A fitted model's guesses for possibly hypothetical materials (not calculations):

Compound & Symmetry & System & Theory & Remark & Result \\
\hline
(110)-oriented Zr$_{3}$As$_{4}$ surface & P4/nmm & - & ML-r²SCAN & - & workfunction 4.23 eV \\
Fm-3m Li2S(111) on P3121 BeF2(01-11), fit 2 & - & - & ML-r2SCAN+rVV10 with HSE06 band edges & - & barrier height for holes going from the film to the substrate 5.96 eV \\
a-Ti$_{0.35}$Nb$_{0.28}$B$_{0.2}$Ta$_{0.17}$O$_{2.12}$ & - & - & ML-r2SCAN+rVV10 & a learned potential made the glass & formation energy per atom -2.95 eV/atom \\
Fe8Al & P-3m1 & (10-12) surface & ML-r²SCAN & - & workfunction 4.22 eV \\
amorphous scandium silicon oxynitride (Si/(Sc+Si) = 0.47, N/(N+O) = 0.19) & - & - & an ML model of a learned potential & - & dens. 3.21 g/cm³ \\
LiCl (100)/cubic CdS (110) & - & - & ML-r2SCAN+rVV10 & this method failed a lab check & work of separation per unit area 0.25 J/m² \\
a-Y$_{0.57}$Ge$_{0.27}$Ti$_{0.09}$Al$_{0.07}$O$_{1.68}$ & - & - & ML-r²SCAN & a learned potential made the glass & formation energy per atom -3.20 eV/atom \\
amorphous Al64Ti36 oxide & - & - & ML-r2SCAN+rVV10 & a learned potential made the glass & E 148 GPa \\
a-Se$_{0.64}$Te$_{0.27}$Ge$_{0.09}$ & - & - & ML-r2SCAN+rVV10 & a learned potential made the glass & formation energy per atom 0.02 eV/atom \\
K$_{0.5}$Na$_{0.5}$Ta$_{0.5}$Nb$_{0.5}$O$_{3}$/PbHf$_{0.25}$Ti$_{0.75}$O$_{3}$ heterojunction grown on LaLuO$_{3}$(001) & - & - & an ML model of a dielectric-dependent hybrid + spin-orbit coupling & this method failed a lab check & barrier height for holes going from the first layer to the second layer -0.52 eV \\
(110)-oriented Ni$_{3}$Pt$_{4}$Sb surface & I4/mmm & - & ML-r²SCAN & - & surface energy γ 1.52 J/m² \\
Li2NiN & P6/mmm & (11-20) surface & ML-r²SCAN & - & workfunction 2.88 eV \\
Nb$_{5}$Si$_{3}$Os$_{3}$Rh$_{3}$ & Pmm2 & - & ML-r²SCAN & - & incompressibility 256 GPa \\
CoAl$_{2}$O$_{4}$ (111)/cubic GeTe (100) & - & - & ML-r2SCAN+rVV10 & this method failed a lab check & work of separation per unit area 0.91 J/m² \\
Ti$_{2}$NbGe & P4/mmm & - & ML-r²SCAN & - & incompressibility 147 GPa \\
Ni$_{3}$Mo$_{2}$N$_{4}$ & R-3m & - & ML-r²SCAN & - & estimated bandgap energy 0.00 eV \\